{"formula": "Ca3Ti2VN6", "sg": "P21/m, #11", "xc": "ML-r2SCAN", "remark": "without LO-TO splitting", "top optical phonon [cm-1]": 837}
{"formula": "MgSiP2", "sg": "I-42d, #122", "xc": "ML-r2SCAN", "remark": "without LO-TO splitting", "top optical phonon [cm-1]": 482}
{"formula": "ordered Ga0.25Al1.75Te3", "sg": "Pm, #6", "xc": "ML-r2SCAN", "remark": "without LO-TO splitting", "top optical phonon [cm-1]": 374}
{"formula": "CdGa12P12S", "sg": "R3, #146", "xc": "ML-r2SCANh", "remark": "without LO-TO splitting", "top optical phonon [cm-1]": 393}
{"formula": "YIn3O6", "sg": "P21/c", "xc": "ML-r2SCAN+U", "remark": "without LO-TO splitting", "top optical phonon [cm-1]": 638}
{"formula": "TlGa26As27", "sg": "F-43m, #216", "xc": "ML-r2SCAN", "remark": "without LO-TO splitting", "top optical phonon [cm-1]": 267}
{"formula": "BaAg6O4", "sg": "Pnna, #52", "xc": "ML-r2SCANh", "remark": "without LO-TO splitting", "top optical phonon [cm-1]": 524}
{"formula": "Li6Cr2O7", "sg": "P-1, #2", "xc": "ML-r2SCAN+U", "remark": "without LO-TO splitting", "top optical phonon [cm-1]": 742}